Estimates for ideal, clean interfaces

Within estimated r2SCAN+rVV10, AuSn (0001) (P63/mmc) grown on V3S (110) (I-42m) is found to have a work of separation per unit area of 2.2 J/m^2.
CdZnTe2 (100) (P-4m2) [zincblende (110)] grown on potassium fluoride (100) (Fm-3m) was studied in estimated r2SCAN+rVV10, where its work of separation per unit area equals 0.24 J/m^2.